{"compound": "Cl₂F₁₂O₃Zr₃", "space_group": "I4/mmm", "method": "ML-GW (G₀W₀@r2SCAN)", "predicted band gap [eV]": 6.7}
{"compound": "AgFSeSn", "space_group": "P4/nmm", "method": "ML-DFT-HSE06", "predicted band gap [eV]": 1.3}
{"compound": "CIn₂OY₆", "space_group": "Fm3̄m", "method": "ML-DFT-HSE06", "predicted band gap [eV]": 0.0}
{"compound": "AlGeO₆Ta", "space_group": "Pbcn", "method": "ML-DFT-HSE06", "predicted band gap [eV]": 4.7}